At the ML-r2SCAN level, tetragonal Ta4Al4Zn2Os3 in I4/mmm shows a magnetisation of 0.013 T.